Neural-network predictions for known or invented materials (not simulated directly)

Calculations on the amorphous Hf0.9Be0.1O1.9–single-layer MoSe2 interface with ML-r2SCAN with hybrid band edges (remark: a learned potential made the glass; this method failed a lab check) yield an electron barrier of 1.97 eV.
With ML-r2SCAN+D3, we obtain for S18Sb14Si13Te55 glass (remark: a learned potential made the glass) a formation energy of -0.12 eV/atom.
Calculations on an orthorhombic Ag2CdSiS4(110) slab (Pmc21) with ML-r²SCAN yield an ionization energy of 5.72 eV.
With ML-HSE06, we obtain for the (11-20) surface of Rb4CdBr6 (R-3c) (from the bulk band edges) an ionization energy of 6.27 eV.
With ML-r2SCAN+rVV10, we obtain for Fe (110) on a CaO (110) (rock salt type) substrate (remark: this method failed a lab check) a work of separation of 1.92 J/m².
Calculations on migration of the Te interstitial in hexagonal Sc2SnTe (P63/mmc) (path: the easiest) with ML-r2SCAN on a learned potential's paths yield a migration barrier of 0.59 eV.
With ML-HSE06, we obtain for Ce3Mn3Ge4O14 (Cc) a predicted band gap of 2.81 eV.
With ML-HSE06, we obtain for interstitial Zn in Li3MnZn7B3O14 (P-1) (remark: further charges may be stable) a transition level above valence band (+1/0) of 2.51 eV.
Calculations on CsYMgBeTe4 (P3121) with ML-r²SCAN yield a predicted band gap of 1.96 eV.
With ML-HSE06, we obtain for triclinic C10H8CuCl2As2 (P-1) a predicted band gap of 2.90 eV.
With ML-r2SCAN+rVV10 with HSE06 band edges, we obtain for the orthorhombic MoO3 (100)/tetragonal Th2N2Te (102) heterointerface a valence offset (film less substrate) of -3.02 eV.
Calculations on AgMg (110) on a LaB6 (111) (calcium hexaboride type) substrate with ML-r2SCAN+rVV10 (remark: this method failed a lab check) yield a work of separation of 1.37 J/m².